Surrogate-model predictions

surrogate HSE predicts that a N–Co defect pair (N_i–Co_i) in 4H-SiC (remark: shallow levels aren't counted) has a trap level Et − Ev (2+/+) of 0.44 eV.

ML-HSE gives a F–Mn defect pair (F_i–Mn_Hf) in monoclinic HfO2 (space group P21/c) (remark: shallow levels aren't counted) a trap level Et − Ev (3−/4−) of 5.22 eV.